Predictions of a model fitted to DFT:

We ran ML-r2SCAN+rVV10 with HSE06 band edges on Fm-3m PbF2(111) on R-3c LaAlO3(10-11), fit 2 and found that its valence band offset (PbF2 relative to LaAlO3) is -0.6 eV.
When a CaCd2Sb2(0001)/BaAgSb(0001) junction is calculated with ML-r2SCAN+rVV10 with HSE06 band edges, the valence band offset (CaCd2Sb2 relative to BaAgSb) is -0.5 eV.
We ran ML-r2SCAN+rVV10 with HSE06 band edges on a Tl2O(0001)/tetragonal BaTiO3(100) junction and found that its valence band offset (Tl2O relative to BaTiO3) is 2.0 eV.
When F-43m BP(111)B on P-3m1 TiS2(0001) is calculated with ML-r2SCAN+rVV10 with HSE06 band edges, the valence band offset (BP relative to TiS2) is -0.3 eV.
When a TlInS2(0001)/Si(100) junction is calculated with ML-r2SCAN+rVV10 with HSE06 band edges, the valence band offset (TlInS2 relative to Si) is 0.0 eV.
When an AlInAs2(001) [zincblende (100)]/MgSe(100) junction is calculated with ML-r2SCAN+rVV10 with HSE06 band edges, the valence band offset (AlInAs2 relative to MgSe) is 1.0 eV.
When a NaYS2(0001)/WS2(0001) junction is calculated with ML-r2SCAN+rVV10 with HSE06 band edges, the valence band offset (NaYS2 relative to WS2) is 0.8 eV.
We ran ML-r2SCAN+rVV10 with HSE06 band edges on a NaI(100)/LaOS(201) junction and found that its valence band offset (NaI relative to LaOS) is -1.5 eV.
When an ε-GaSe(0001)/cubic GaN(110) junction is calculated with ML-r2SCAN+rVV10 with HSE06 band edges, the valence band offset (GaSe relative to GaN) is 0.9 eV.
We ran ML-r2SCAN+rVV10 with HSE06 band edges on a KErTe2(10-14)/PbTi3O7(001) junction (remark: 4f levels left out) and found that its valence band offset (KErTe2 relative to PbTi3O7) is 2.3 eV.
We ran ML-r2SCAN+rVV10 with HSE06 band edges on a cubic SrZrO3(110)/GaGeTe(0001) junction, lattice match 2 and found that its valence band offset (SrZrO3 relative to GaGeTe) is -2.3 eV.
We ran ML-r2SCAN+rVV10 with HSE06 band edges on a TiO2(101) (I41/amd)/Sb2TeSe2(0001) junction and found that its valence band offset (TiO2 relative to Sb2TeSe2) is -3.2 eV.
We ran ML-r2SCAN+rVV10 with HSE06 band edges on a Gd3Ga5O12(110)/BaSnO3(110) junction (remark: 4f levels left out) and found that its valence band offset (Gd3Ga5O12 relative to BaSnO3) is 0.0 eV.
When a rhombohedral MoS2(0001)/HgCdTe2(112) [zincblende (110)] junction, lattice match 2 is calculated with ML-r2SCAN+rVV10 with HSE06 band edges, the valence band offset (MoS2 relative to HgCdTe2) is -0.4 eV.
We ran ML-r2SCAN+rVV10 with HSE06 band edges on I-42d ZnSiAs2(101) on I41/amd HfSiO4(100) and found that its valence band offset (ZnSiAs2 relative to HfSiO4) is 4.2 eV.
We ran ML-r2SCAN+rVV10 with HSE06 band edges on a hexagonal MoTe2(0001)/SrS2(112) junction and found that its valence band offset (MoTe2 relative to SrS2) is -0.5 eV.
When a CaMoO4(101)/tetragonal GeO2(100) junction is calculated with ML-r2SCAN+rVV10 with HSE06 band edges, the valence band offset (CaMoO4 relative to GeO2) is 1.6 eV.
We ran ML-r2SCAN+rVV10 with HSE06 band edges on a Sc4C3(110)/NdSF(101) junction (remark: 4f levels left out) and found that its valence band offset (Sc4C3 relative to NdSF) is 2.4 eV.
We ran ML-r2SCAN+rVV10 with HSE06 band edges on a NiO(100)/CaH2(001) junction and found that its valence band offset (NiO relative to CaH2) is 0.4 eV.
We ran ML-r2SCAN+rVV10 with HSE06 band edges on a HfS2(0001)/Ba3In2O6(001) junction and found that its valence band offset (HfS2 relative to Ba3In2O6) is -0.9 eV.
When a CdZnTe2(100) [zincblende (110)]/InGaO3(0001) junction, lattice match 2 is calculated with ML-r2SCAN+rVV10 with HSE06 band edges, the valence band offset (CdZnTe2 relative to InGaO3) is 2.8 eV.
We ran ML-r2SCAN+rVV10 with HSE06 band edges on a monoclinic BiVO4(010)/Cs2S3(110) junction and found that its valence band offset (BiVO4 relative to Cs2S3) is -2.4 eV.
We ran ML-r2SCAN+rVV10 with HSE06 band edges on an Y3Al5O12(110)/CdO(100) junction and found that its valence band offset (Y3Al5O12 relative to CdO) is -0.7 eV.
When a BaPdS2(110)/tetragonal ZrO2(100) junction is calculated with ML-r2SCAN+rVV10 with HSE06 band edges, the valence band offset (BaPdS2 relative to ZrO2) is 2.4 eV.